Estimates from a network trained on simulations for known or invented materials:

Task: estimate the ML-r2SCAN+rVV10 result for the 1L-PtS₂/Pt₃Sn(111) interface.
Answer: unrelaxed work of separation W_sep 1.21 J m⁻²

Task: estimate the ML-r2SCAN+rVV10 result for the 1L-MoSSe (Se side down)/PdBi₂ interface.
Answer: unrelaxed work of separation W_sep 0.35 J m⁻²

Q: What does ML-r2SCAN+rVV10 give for the 1L-PtTe₂/Ni(100) interface?
A: The unrelaxed work of separation W_sep is 1.89 J m⁻².

Q: What does ML-r2SCAN+rVV10 give for monolayer HfSe2 on Re(0001)?
A: The unrelaxed work of separation W_sep is 1.24 J m⁻².

Q: What does ML-r2SCAN+rVV10 give for monolayer arsenene on NbN(100)?
A: The unrelaxed work of separation W_sep is 1.36 J m⁻².

Q: What does ML-r2SCAN+rVV10 give for the 1L-ZrSe₃/Cu(111) interface?
A: The unrelaxed work of separation W_sep is 1.52 J m⁻².

Q: What does ML-r2SCAN+rVV10 give for monolayer TiS3 on Zn(0001)?
A: The unrelaxed work of separation W_sep is 0.50 J m⁻².

Task: estimate the ML-r2SCAN+rVV10 result for the 1L-PtS₂/TiS₂ interface.
Answer: unrelaxed work of separation W_sep 0.26 J m⁻²

Q: What does ML-r2SCAN+rVV10 give for the 1L-MoSi₂N₄/Co(0001) interface?
A: The unrelaxed work of separation W_sep is 0.46 J m⁻².

Q: What does ML-r2SCAN+rVV10 give for the 1L-PdSe₂/Sb(011̄2) interface?
A: The unrelaxed work of separation W_sep is 0.36 J m⁻².

Q: What does ML-r2SCAN+rVV10 give for monolayer GaS on Tl(10-10)?
A: The unrelaxed work of separation W_sep is 0.29 J m⁻².

Task: estimate the ML-r2SCAN+rVV10 result for the 1L-Bi₂Te₃/As(011̄2) interface.
Answer: unrelaxed work of separation W_sep 0.33 J m⁻²

Task: estimate the ML-r2SCAN+rVV10 result for the 1L-PtS₂/Cu(100) interface.
Answer: unrelaxed work of separation W_sep 1.40 J m⁻²

Task: estimate the ML-r2SCAN+rVV10 result for the 1L-BiOBr/Ni(111) interface.
Answer: unrelaxed work of separation W_sep 0.53 J m⁻²

Task: estimate the ML-r2SCAN+rVV10 result for the 1L-BiOCl/MoSi₂(110) interface.
Answer: unrelaxed work of separation W_sep 0.50 J m⁻²

Task: estimate the ML-r2SCAN+rVV10 result for monolayer WSSe (S side down) on HfTe2.
Answer: unrelaxed work of separation W_sep 0.26 J m⁻²

Q: What does ML-r2SCAN+rVV10 give for the 1L-antimonene/NbN(100) interface?
A: The unrelaxed work of separation W_sep is 1.39 J m⁻².

Q: What does ML-r2SCAN+rVV10 give for the 1L-phosphorene/Ga(010) interface?
A: The unrelaxed work of separation W_sep is 1.14 J m⁻².

Task: estimate the ML-r2SCAN+rVV10 result for the 1L-antimonene/Ru(112̄0) interface.
Answer: unrelaxed work of separation W_sep 4.67 J m⁻²

Task: estimate the ML-r2SCAN+rVV10 result for the 1L-MoSSe (S side down)/Cu₃Au(111) interface.
Answer: unrelaxed work of separation W_sep 0.85 J m⁻²

Q: What does ML-r2SCAN+rVV10 give for the 1L-SnS₂/Ti₂CCl₂ interface?
A: The unrelaxed work of separation W_sep is 0.23 J m⁻².

Q: What does ML-r2SCAN+rVV10 give for the 1L-WSSe (S side down)/Mg(0001) interface?
A: The unrelaxed work of separation W_sep is 0.53 J m⁻².

Q: What does ML-r2SCAN+rVV10 give for monolayer GaS on Y(10-10)?
A: The unrelaxed work of separation W_sep is 6.24 J m⁻².

Task: estimate the ML-r2SCAN+rVV10 result for the 1L-GeS/Pd(111) interface.
Answer: unrelaxed work of separation W_sep 2.32 J m⁻²

Q: What does ML-r2SCAN+rVV10 give for the 1L-BiOI/VTe₂ interface?
A: The unrelaxed work of separation W_sep is 0.23 J m⁻².

Q: What does ML-r2SCAN+rVV10 give for monolayer WSi2N4 on Cu3Au(111)?
A: The unrelaxed work of separation W_sep is 0.45 J m⁻².

Q: What does ML-r2SCAN+rVV10 give for the 1L-ZrSe₂/Ga(010) interface?
A: The unrelaxed work of separation W_sep is 0.77 J m⁻².

Q: What does ML-r2SCAN+rVV10 give for monolayer SnSe on Pd(111)?
A: The unrelaxed work of separation W_sep is 1.95 J m⁻².

Task: estimate the ML-r2SCAN+rVV10 result for the 1L-PtTe₂/Ru(101̄1) interface.
Answer: unrelaxed work of separation W_sep 2.10 J m⁻²

Q: What does ML-r2SCAN+rVV10 give for the 1L-WSe₂/VTe₂ interface?
A: The unrelaxed work of separation W_sep is 0.29 J m⁻².

Task: estimate the ML-r2SCAN+rVV10 result for the 1L-TiS₃/Co(0001) interface.
Answer: unrelaxed work of separation W_sep 2.47 J m⁻²

Q: What does ML-r2SCAN+rVV10 give for the 1L-GeS/Rh(110) interface?
A: The unrelaxed work of separation W_sep is 4.39 J m⁻².